Estimated by a model fitted to DFT

{"formula": "I4/mmm ZrAl3 (001)/P-3m1 HfTe2 (0001) interface", "xc": "ML-r2SCAN+rVV10", "ideal work of separation (W_sep) [J/m²]": 0.6}
{"formula": "Ni(111) on Al-ended LiAlO2(101) (γ-LiAlO2 structure)", "xc": "ML-r2SCAN+rVV10", "remark": "this method failed a lab check: a work of adhesion's change between two substrates", "separation work [J/m²]": 1.6}